Estimated by a model fitted to DFT

We ran ML-estimated HSE06 on the W$_\text{Hf}$-Zr$_\text{Hf}$ complex in orthorhombic HfO$_{2}$ (hafnium dioxide) (space group Pca2$_{1}$, orthorhombic) and found that its binding energy E$_{b}$ for E$_{F}$ at the CBM (energy cost of separating the pair) is -0.35 eV.
We ran ML-estimated HSE06 on the As$_\text{F}$-Ti$_\text{Ca}$ complex in cubic CaF$_{2}$ (calcium difluoride) (space group Fm-3m, cubic) and found that its binding energy E$_{b}$ for neutral defects (energy cost of separating the pair) is 4.44 eV.
When Br on Te's site next to Si on Cd's site in zinc-blende CdTe (space group F-43m) is calculated with ML-estimated HSE06, the binding energy E$_{b}$ for (Br$_\text{Te}$–Si$_\text{Cd}$)$^{3+}$ from Br$_\text{Te}^{1+}$ + Si$_\text{Cd}^{2+}$ (energy cost of separating the pair) is -0.65 eV.
When the Be$_\text{i}$-Na$_\text{i}$ complex in wurtzite gallium(III) nitride is calculated with surrogate HSE06, the binding energy E$_{b}$ for (Be$_\text{i}$–Na$_\text{i}$)$^{1+}$ from Be$_\text{i}^{2+}$ + Na$_\text{i}^{1+}$ + 2 e⁻ (energy cost of separating the pair) is -0.13 eV.
When the Ge$_\text{Sr}$-Cu$_\text{i}$ complex in tetragonal strontium titanium oxide (space group I4/mcm, tetragonal) is calculated with ML-estimated HSE06, the binding energy E$_{b}$ for (Ge$_\text{Sr}$–Cu$_\text{i}$)$^{1-}$ from Ge$_\text{Sr}^{2-}$ + Cu$_\text{i}^{1+}$ (energy cost of separating the pair) is 0.77 eV.
When the Re$_\text{Ga}$-Cr$_\text{i}$ complex in monoclinic InGaZnO$_{4}$ (indium gallium zinc oxide) (space group P2/m, monoclinic) (ordered alloy phase) is calculated with ML-predicted HSE06, the binding energy E$_{b}$ for neutral defects (energy cost of separating the pair) is 0.88 eV.
When the Mn$_\text{Al}$-O$_\text{N}$ complex in wurtzite aluminium nitride is calculated with ML-predicted HSE06, the binding energy E$_{b}$ for (Mn$_\text{Al}$–O$_\text{N}$)$^{1-}$ from Mn$_\text{Al}^{1-}$ + O$_\text{N}^{0}$ (energy cost of separating the pair) is 0.99 eV.
When the Be$_\text{Hf}$-Li$_\text{Zr}$ complex in monoclinic HfZrO$_{4}$ (hafnium zirconate) (space group Pc, monoclinic) (ordered alloy phase) is calculated with ML-estimated HSE06, the binding energy E$_{b}$ for (Be$_\text{Hf}$–Li$_\text{Zr}$)$^{5-}$ from Be$_\text{Hf}^{2-}$ + Li$_\text{Zr}^{3-}$ (energy cost of separating the pair) is -0.56 eV.
We ran ML-estimated HSE06 on As on Si's site next to interstitial Be in alpha-quartz SiO2 (space group P3221) and found that its binding energy E$_{b}$ for neutral defects (energy cost of separating the pair) is 2.7 eV.
We ran ML-estimated HSE06 on the N$_\text{O}$-Sr$_\text{Mg}$ complex in cubic MgO (magnesia) (space group Fm-3m, cubic) and found that its binding energy E$_{b}$ for E$_{F}$ at the CBM (energy cost of separating the pair) is -0.07 eV.
We ran surrogate HSE06 on B on Mo's site next to Be on Mo's site in 2H-MoS2 (space group P63/mmc) and found that its binding energy E$_{b}$ for neutral defects (energy cost of separating the pair) is 0.99 eV.
When the K$_\text{W}$-Be$_\text{i}$ complex in 2H-tungsten disulphide is calculated with surrogate HSE06, the binding energy E$_{b}$ for (K$_\text{W}$–Be$_\text{i}$)$^{1+}$ from K$_\text{W}^{1-}$ + Be$_\text{i}^{2+}$ (energy cost of separating the pair) is 1.79 eV.
When the Ti$_\text{Ga}$-K$_\text{i}$ complex in beta-gallia is calculated with ML-predicted HSE06, the binding energy E$_{b}$ for E$_{F}$ at midgap (energy cost of separating the pair) is -0.32 eV.
When the N$_\text{C}$-K$_\text{i}$ complex in diamond (carbon) is calculated with surrogate HSE06, the binding energy E$_{b}$ for (N$_\text{C}$–K$_\text{i}$)$^{0}$ from N$_\text{C}^{1-}$ + K$_\text{i}^{1+}$ (energy cost of separating the pair) is 2.66 eV.
We ran ML-HSE06 on interstitial C next to interstitial Ni in diamond cubic Si (space group Fd-3m) and found that its binding energy E$_{b}$ for (C$_\text{i}$–Ni$_\text{i}$)$^{1+}$ from C$_\text{i}^{1+}$ + Ni$_\text{i}^{0}$ (energy cost of separating the pair) is 0.73 eV.
We ran ML-estimated HSE06 on the Ca$_\text{Zn}$-P$_\text{Te}$ complex in cubic ZnTe (zinc telluride) (space group F-43m, cubic) and found that its binding energy E$_{b}$ for (Ca$_\text{Zn}$–P$_\text{Te}$)$^{1-}$ from Ca$_\text{Zn}^{0}$ + P$_\text{Te}^{1-}$ (energy cost of separating the pair) is 0.25 eV.